Rough figures, taken from calculations and perturbed at random.

With exchange and correlation described by approximate HSE06, the shift in band alignment of Si0.5Ge0.5 with respect to silicon for interstitial oxygen at the interface of Si0.5Ge0.5 grown on (001)-oriented silicon (1.69×10¹⁴ per cm²) (remark: the alloy is an ordered stand-in) is 0.03 eV.
In this work, the shift in band alignment of GaP with respect to silicon for Mg in place of Si at the interface of GaP on Si(001) (1.69×10¹⁴ per cm²) at the approximate HSE06 level is about 0.49 eV.
[approximate r2SCAN] The shift of the VBO and CBO (Al0.25Ga0.75N − GaN) for H_i at the Al0.25Ga0.75N/GaN(0001) heterointerface (2.85×10¹⁴ per cm²) is -0.07 eV.
For the shift of the VBO and CBO (In0.5Al0.5As − InP) of Cl as an interstitial at the interface of In0.5Al0.5As on InP(001) (1.43×10¹⁴ per cm²) (remark: a nearly equal site gives another shift), approximate HSE06 yields about -0.1 eV.
Applied to Pb in place of Ge or Si at the interface of Si0.75Ge0.25 on Si(110) (1.19×10¹⁴ per cm²) (remark: the alloy is an ordered stand-in), approximate HSE06 gives the shift in band alignment of Si0.75Ge0.25 with respect to silicon as about 0.00 eV.
The approximate r2SCAN result for the shift in band alignment of germanium with respect to Si0.25Ge0.75 of C in place of Ge or Si at the interface of Ge on Si0.25Ge0.75(001) (0.79×10¹⁴ per cm²) (remark: the alloy is an ordered stand-in) is about 0.00 eV.
The shift of the VBO and CBO (Al0.25Ga0.75As − GaAs) that approximate r2SCAN assigns to a substitutional Sc impurity (Al or Ga site) at the Al0.25Ga0.75As/GaAs(001) interface (0.78×10¹⁴ per cm²) is about 0.00 eV.
For B in place of Ga or In at the interface of In0.5Ga0.5As on InP(001) (1.43×10¹⁴ per cm²), the shift of the VBO and CBO (In0.5Ga0.5As − InP) at the approximate HSE06 level of theory is 0.00 eV.
Method: approximate r2SCAN; property: shift of the VBO and CBO (In0.5Al0.5As − InP); structure: a substitutional Sb impurity (As or P site) at the In0.5Al0.5As/InP(001) interface (1.43×10¹⁴ per cm²); value: -0.03 eV.
Applied to Bi replacing As at the interface between Al0.25Ga0.75As and the GaAs(001) substrate (0.78×10¹⁴ per cm²), approximate r2SCAN gives the shift of the VBO and CBO (Al0.25Ga0.75As − GaAs) as about 0.0 eV.
For Bi replacing Sb at the interface between InAs and the GaSb(001) substrate (1.33×10¹⁴ per cm²), the shift of the VBO and CBO (InAs − GaSb) expected from approximate r2SCAN is about -0.01 eV.
In the approximate HSE06 description of P in place of As at the interface of Al0.5Ga0.5As on GaAs(001) (1.56×10¹⁴ per cm²), the shift of the VBO and CBO (Al0.5Ga0.5As − GaAs) is 0.0 eV.
Density functional theory with approximate HSE06 puts the shift in the band lineup of Ge with respect to Si for an interfacial Pb_Ge or Pb_Si defect in the Ge/Si(001) heterostructure (1.69×10¹⁴ per cm²) at about -0.04 eV.
The table lists the approximate HSE06 shift of the VBO and CBO (Al0.25Ga0.75As − GaAs) for a substitutional In impurity (Al or Ga site) at the Al0.25Ga0.75As/GaAs(001) interface (1.56×10¹⁴ per cm²) as -0.02 eV.
The approximate r2SCAN data give the shift of the VBO and CBO (Al0.25Ga0.75N − GaN) for P in place of N at the interface of Al0.25Ga0.75N on GaN(0001) (2.85×10¹⁴ per cm²) as -0.17 eV.
